Machine-learning estimates, not calculations

formula  functional  remark  ideal work of separation (W_sep) [J m⁻²]
Pt₃Si (111̄) [C2/m]/SnO₂ (100) [P4₂/mnm] stack  ML-estimated r²SCAN+rVV10  this method failed a lab check: work of separation  1.9
TiAl (101) [P4/mmm]/Pt₂Ge (112̄1) [P6̄2m] stack  ML-estimated r²SCAN+rVV10  -  4